# Neural-network predictions

[ML-r²SCAN+rVV10] C₆H₁₆I₄Cu₂N₂ in #14 (remark: without LO-TO splitting): highest-frequency Γ mode without LO–TO splitting = 3257 cm^-1
[ML-DFT-r2SCAN] Ti₃AlRe₈W₂₀ in #156: compression modulus = 308 GPa
[ML-r²SCAN+rVV10 with HSE06 band edges] monolayer ZrS3 on RuAl(110) (remark: this method failed a lab check): φ_Bn = 0.2 eV
[ML-HSE06 + SOC] Ga₀.₀₆₂₅In₀.₉₃₇₅P/In₀.₂₅Al₀.₃₇₅Ga₀.₃₇₅As, (001) orientation, at the in-plane lattice constant of InP (remark: this method failed a lab check): valence band offset E_v(In₀.₉₃₇₅Ga₀.₀₆₂₅P) − E_v(In₀.₂₅Al₀.₃₇₅Ga₀.₃₇₅As) = -0.3 eV
[ML-DFT-r2SCAN] LaPtGa (1 1 6) in #109: E_surf = 1.1 J m-2
[an ML model of a dielectric-dependent hybrid + SOC] SrHfO₃/CaSnO₃, (001) orientation, at the in-plane lattice constant of SrTiO₃ (remark: this method failed a lab check): valence band offset E_v(SrHfO₃) − E_v(CaSnO₃) = 0.4 eV
[ML-DFT-r2SCAN] Ga₂GeO₅ (0 0 1) in #15: ionisation energy = 7.6 eV
[ML-r²SCAN with HSE06 band edges] LaSn₃ on top of β-Ga₂O₃(100) (remark: this method failed a lab check): φ_Bn = 0.3 eV
[ML-DFT-r2SCAN] Y₇Al₃ (10-10) in #186: E_surf = 1.1 J m-2
[ML-DFT-r2SCAN] melt-quenched amorphous Fe₄₉Co₇B₃₈P₆ (remark: a learned potential made the glass; the modulus is about 15% above a fully relaxed glass's): Young modulus = 216 GPa
[an ML model of the study of a defect (r²SCAN, against HSE06's band edges)] Sc₂In₄O₉ in #165, H interstitial (remark: further charges may be stable): defect formation energy at mid-gap under the most favorable growth conditions = 0.2 eV
[ML-DFT-r2SCAN] amorphous SiO2/HfO2 with an oxide layer of 50% Ac and 50% In (remark: a learned potential made the glass; this method failed a lab check; the HfO2 is largely crystalline): ΔV_th = -0.46 V